- Al6MgO10 (Cm, No. 8), Na(i): an ML model of the study of a defect (r²SCAN, against HSE06's band edges) (remark: further charges may be stable) ΔHf of the defect at EF = E_VBM + Eg/2 in its most favorable growth limit -0.11 eV
- Ca2O4Zr (Pnma, No. 62), Ag(Ca), at the chemical potential limit most favorable to the defect: ML-r²SCAN with HSE06 band edges (remark: further charges may be stable) formation energy (EF = Eg/2) 0.98 eV
- CdMg4Se4Te (Imm2, No. 44), H(i): an ML model of the study of a defect (r²SCAN+rVV10, against HSE06's band edges) (remark: further charges may be stable) ΔHf of the defect at EF = E_VBM + Eg/2 in its most favorable growth limit 1.83 eV
- InSbSe3 (Pmma), In on Sb's site, in the growth that favours it most: ML-r²SCAN+rVV10 with HSE06 band edges (remark: further charges may be stable) formation energy (EF = Eg/2) 0.34 eV
- As2LaLi3 (Pbcn, No. 60), Be(As), at the chemical potential limit most favorable to the defect: ML-r²SCAN with HSE06 band edges (remark: further charges may be stable) formation energy (EF = Eg/2) 1.91 eV
- CuAlS2 (copper aluminum disulfide) (I-42d, No. 122), V(Al), at the chemical potential limit most favorable to the defect: ML-r²SCAN with HSE06 band edges (remark: further charges may be stable) formation energy (EF = Eg/2) 0.89 eV
- Ca2BiF (P21/c), Bi on F's site, in the growth that favours it most: ML-r²SCAN+rVV10 with HSE06 band edges (remark: further charges may be stable) formation energy (EF = Eg/2) 2.20 eV
- O6PdTe2 (P2_1/c, No. 14), Te(Pd), at the chemical potential limit most favorable to the defect: ML-r²SCAN with HSE06 band edges (remark: further charges may be stable) formation energy (EF = Eg/2) 0.57 eV
- BaLiSb (P-6m2, No. 187), Li(i), at the chemical potential limit most favorable to the defect: ML-r²SCAN+rVV10 with HSE06 band edges (remark: further charges may be stable) formation energy (EF = Eg/2) 0.49 eV
- CsSe3Te (P2_1/c, No. 14), F(Se), at the chemical potential limit most favorable to the defect: ML-r²SCAN+rVV10 with HSE06 band edges (remark: further charges may be stable) formation energy (EF = Eg/2) 0.85 eV
- Cd7HgTe8 (F-43m, No. 216), Li(i), at the chemical potential limit most favorable to the defect: ML-r²SCAN+rVV10 with HSE06 band edges (remark: further charges may be stable) formation energy (EF = Eg/2) 0.24 eV
- O7S3Si2Y4 (I4_1/amd, No. 141), Zr(Y), at the chemical potential limit most favorable to the defect: ML-r²SCAN with HSE06 band edges (remark: further charges may be stable) formation energy (EF = Eg/2) 0.85 eV